Machine-learning estimates, not calculations

[surrogate r²SCAN+rVV10] R3m BaTiO3(11-20) on P-4m2 Ga2AsP(100) [zincblende (110)]: work of separation = 1.28 J/m²